crystal & symmetry & functional & CBM effective mass [m_0] \\
\hline
Na$_{2}$Ca$_{4}$UMnBr$_{16}$ & P$\bar{1}$, no. 2 & ML-r²SCAN+U & 14.5 \\
DyHfSbO6 & P-31c & ML-r2SCAN meta-GGA & 0.58 \\
Na$_{3}$LaTlSbO$_{6}$ & P$\bar{4}$m2, no. 115 & ML-r2SCAN meta-GGA & 0.60 \\
Bi$_{3}$H$_{40}$C$_{20}$NO$_{12}$ & P2$_{1}$/c, no. 14 & ML-r²SCAN+rVV10 & 4.2 \\
PbSi$_{4}$O$_{9}$ & P321, no. 150 & ML-r2SCAN meta-GGA & 1.51 \\
YAlSiO5 & Pbam & ML-r2SCAN meta-GGA & 0.98 \\
CsUBr$_{5}$ & C2/c, no. 15 & ML-r²SCAN+U+rVV10 & 18.3 \\
RbScCl4 & C2/c & ML-r²SCAN+rVV10 & 7.7 \\
BaTiF6 & R-3m & ML-r²SCAN+U+rVV10 & 13.0 \\
Hg(SCN)$_{2}$ & C2/m, no. 12 & ML-r2SCAN meta-GGA & 0.87 \\
Tl$_{4}$WO$_{5}$ & P4/n, no. 85 & ML-r2SCAN meta-GGA & 0.66 \\
gypsum (CaSO$_{4}$·2H$_{2}$O) & - & ML-r²SCAN+rVV10 & 0.53 \\
Mo$_{10}$H$_{18}$Ag$_{3}$N$_{4}$O$_{16}$P$_{4}$ & P$\bar{1}$, no. 2 & ML-r²SCAN+rVV10 & 2.9 \\
TlH3O3 & P21/c & ML-r²SCAN+rVV10 & 0.39 \\
beta-MnB$_{4}$O$_{7}$ & - & ML-r²SCAN+U & 13.1 \\
FrAgGa$_{2}$Br$_{8}$ & P$\bar{3}$, no. 147 & ML-r²SCAN+rVV10 & 0.38 \\
Cs$_{2}$AgScCl$_{6}$ & Fm$\bar{3}$m, no. 225 & ML-r²SCAN+rVV10 & 4.1 \\
Te$_{10}$F$_{11}$BrO$_{3}$ & Cc, no. 9 & ML-r²SCAN+rVV10 & 3.6 \\
Rb$_{3}$BP$_{2}$ & Ibam, no. 72 & ML-r²SCAN+rVV10 & 0.50 \\
H$_{2}$Pb$_{3}$Se$_{2}$O$_{2}$ & R$\bar{3}$m, no. 166 & ML-r2SCAN meta-GGA & 0.30 \\
Ba$_{2}$La$_{2}$SnH$_{14}$ & P2$_{1}$/m, no. 11 & ML-r2SCAN meta-GGA & 0.97 \\
BaMg$_{2}$ZnSe$_{4}$ & Cmcm, no. 63 & ML-r²SCAN+rVV10 & 0.41 \\
Zn$_{2}$BeSe$_{3}$ & Cc, no. 9 & ML-r²SCAN+rVV10, without spin-orbit coupling, over all directions & 0.181 \\
C$_{6}$H$_{8}$K$_{2}$O$_{11}$S$_{2}$ & P$\bar{1}$, no. 2 & ML-r²SCAN+rVV10 & 10.7 \\